# A fitted model's guesses

ML-DFT-r2SCAN predicts that the (Mg_Li + Li_Mg) defect complex in Li4MgSi2 in R-3m, rhombohedral (charge: 0) has an energy to exchange two nearby atoms of 0.17 eV.
ML-DFT-r2SCAN gives Al and Pd on each other's sites in PdAl5 in I4/mcm (charge: 0) an energy to exchange two nearby atoms of 1.40 eV.
ML-DFT-r2SCAN gives Rh and Mo on each other's sites in V5Mo2Rh in I4/mmm (charge: 0) an energy to exchange two nearby atoms of 0.32 eV.
ML-DFT-r2SCAN predicts that Sn and Te on each other's sites in SnTe2 in Pa-3 (charge: 0) has an energy to exchange two nearby atoms of 1.04 eV.